Estimates, from a fitted model

For each compound: ML-estimated band-gap energy [eV]; ML-estimated formation enthalpy [eV/atom]; ML-estimated volume per atom [Å³]; ML-estimated hardness [GPa]
CsLi₂Cl₃ | 8.47 -2.19 25 0.392
Ba₀.₇Sr₀.₃BiSe₃ | 0.76 -1.11 30 1.17
KZnMo₂AsP₄ | 0.63 -0.45 19.7 5.9
Gd4AlBiS9 | 2.10 -1.81 22 3.18
La₂InAs₃ | 0.39 -1.20 26 3.91
RbZnAsSe₃ | 1.88 -0.74 29 1.13
Sn₂SbS₀.₆Se₁.₄I₃ | 1.53 -0.38 34 0.75
Na3TeO4Cl | 3.99 -1.79 16.1 1.47
Cs₂Hg₂PtCl₈ | 2.82 -1.24 30 0.71
Na₃Sr₃Mg₃GaP₆ | 1.90 -0.92 24 4.44
TbMg₂H₇Pd₀.₉₅Pt₀.₀₅ | 1.41 -0.46 9.9 4.10
Cs₃Bi₀.₄₅Sb₁.₅₅Br₉ (P3̄m1, no. 164) | 2.44 -1.31 38 0.56
Zn₅Al₂S₈ | 3.72 -1.16 20 2.73
Nd₂HfTe₅ | 0.30 -1.43 29 2.24
BaFe₁.₉₇Co₀.₀₃Se₃ (Pnma, no. 62) | 0.20 -1.02 25 1.54
SmNdO3 (Pnma) | 4.97 -3.76 15.2 6.9
ordered Sn₀.₅Si₀.₅As | 0.57 -0.10 23 3.40
As1.95B0.05S3 | 2.52 -0.19 24 0.398
NaCdSb | 0.50 -0.38 27 1.17
Ta₂PdS₅.₆Se₀.₄ | 0.77 -0.91 19.5 2.94
Tl₂S₀.₆₇Se₀.₃₃ | 0.69 -0.33 30 0.343
Cs3.2Rb0.8HgSe4HO0.5 | 1.76 -0.97 34 0.82
Ba₂AgCu₃S₅ | 0.89 -1.04 21 1.77
Cs3BP1.2As0.8O8 | 5.70 -2.41 17.7 2.79
K₂NbAgSe₄ | 2.15 -0.98 30 1.07
Pb₂.₈₁Sn₀.₁₉O₄ | 2.39 -1.15 18.0 2.58
Zr₀.₀₉Ti₀.₉₁S₃ | 1.07 -1.28 18.5 3.09
BeGaAlSe₄ | 3.25 -0.92 22 3.94
Mg₅Ga₃O₉F | 5.26 -2.82 10.3 9.9
LaCr₂B₃O₉ | 3.44 -2.82 10.2 12.0
Li₀.₄Na₀.₆EuH₃ | 1.61 -0.56 12.5 2.87
Na₀.₉Li₀.₁F | 10.90 -3.00 12.1 0.73